Estimated by a model fitted to DFT

The Ta_Hf substitutional defect directly beside interstitial F in Hf0.5Zr0.5O2 in hafnia's polar orthorhombic form, with Hf and Zr in alternate (001) planes was studied in ML-estimated HSE06, where its binding energy for all-neutral constituents equals 3.64 eV.
Within estimated HSE06, Mo on Ga's site next to interstitial Cr in beta-Ga2O3 is found to have a neutral complex dissociation energy of 0.54 eV.